Au1 Co2 In2 Sc5 (#127) by ML-DFT-r2SCAN -> maximum spin moment within an atomic sphere 0.9 μ_B
Co8 Fe3 Ir1 Mn6 (#111) by ML-DFT-r2SCAN -> maximum spin moment within an atomic sphere 3.4 μ_B
Mo1 Ni1 O3 (#5) by ML-r2SCAN+U -> maximum spin moment within an atomic sphere 1.7 μ_B
Ba4 Ir1 O6 (#167) by ML-DFT-r2SCAN -> maximum spin moment within an atomic sphere 0.4 μ_B
Au1 Cu3 Fe2 (#123) by ML-DFT-r2SCAN -> maximum spin moment within an atomic sphere 3.0 μ_B
CoMn2Si2N (I4/mmm) by ML-DFT-r2SCAN -> maximum spin moment within an atomic sphere 2.6 μ_B
NbGaNiRh (P-6) by ML-DFT-r2SCAN -> maximum spin moment within an atomic sphere 0.5 μ_B
Cu1 Fe1 Ni1 Se3 (#11) by ML-r2SCAN+rVV10 -> maximum spin moment within an atomic sphere 3.4 μ_B
Fe1 La1 Sr2 (#62) by ML-DFT-r2SCAN -> maximum spin moment within an atomic sphere 2.5 μ_B
MgTi6GaCoSn3 (R3) by ML-DFT-r2SCAN -> maximum spin moment within an atomic sphere 1.5 μ_B
Be1 Mn4 S8 Zn1 (#119) by ML-DFT-r2SCAN -> maximum spin moment within an atomic sphere 3.9 μ_B
Ni6Ag5Sn (Immm) by ML-DFT-r2SCAN -> maximum spin moment within an atomic sphere 0.4 μ_B
Cu1 Ni2 Si4 (#166) by ML-DFT-r2SCAN -> maximum spin moment within an atomic sphere 0.4 μ_B
C48 Cr47 Zr1 (#189) by ML-DFT-r2SCAN -> maximum spin moment within an atomic sphere 0.8 μ_B
O6 Os2 Ta1 (#136) by ML-DFT-r2SCAN -> maximum spin moment within an atomic sphere 0.3 μ_B
Mo1 O12 Sn3 Sr4 (#139) by ML-r2SCAN+U -> maximum spin moment within an atomic sphere 1.1 μ_B
MnCoTe7O18 (Fmmm) by ML-r2SCAN+U -> maximum spin moment within an atomic sphere 3.8 μ_B
Cd1 Fe2 O4 Sb1 (#15) by ML-r2SCAN+U -> maximum spin moment within an atomic sphere 3.5 μ_B
Er1 Ni1 Sc1 (#6) by ML-DFT-r2SCAN (remark: 4f moments left out) -> maximum spin moment within an atomic sphere 0.1 μ_B
Au1 Fe1 Ti4 (#65) by ML-DFT-r2SCAN -> maximum spin moment within an atomic sphere 1.9 μ_B
Ti3Co3Pd2 (R32) by ML-DFT-r2SCAN -> maximum spin moment within an atomic sphere 1.4 μ_B
Gd3AsP2 (Cmce) by ML-r2SCAN+rVV10 -> maximum spin moment within an atomic sphere 7.1 μ_B
Y2RhRu3Si4 (P-4m2) by ML-DFT-r2SCAN -> maximum spin moment within an atomic sphere 0.2 μ_B
Fe1 O9 Ru2 Sr3 (#14) by ML-r2SCAN+U -> maximum spin moment within an atomic sphere 3.9 μ_B
Al2 Ba3 Fe1 Ti3 (#189) by ML-DFT-r2SCAN -> maximum spin moment within an atomic sphere 2.2 μ_B
La1 Mn12 S7 Sn1 (#174) by ML-DFT-r2SCAN -> maximum spin moment within an atomic sphere 3.9 μ_B
Cl1 Fe3 O13 Tl7 (#161) by ML-r2SCAN+U -> maximum spin moment within an atomic sphere 3.8 μ_B
Ba3CoTa2O9 (P-3m1) by ML-r2SCAN+U -> maximum spin moment within an atomic sphere 2.7 μ_B
Ga3 Ni2 Ru1 Zr3 (#189) by ML-DFT-r2SCAN -> maximum spin moment within an atomic sphere 0.3 μ_B
Fe1 Sb1 V5 (#123) by ML-DFT-r2SCAN -> maximum spin moment within an atomic sphere 2.0 μ_B
Al2V3Fe4Ir2 (Immm) by ML-DFT-r2SCAN -> maximum spin moment within an atomic sphere 2.3 μ_B
Ir5 Si3 (#55) by ML-DFT-r2SCAN -> maximum spin moment within an atomic sphere 0.3 μ_B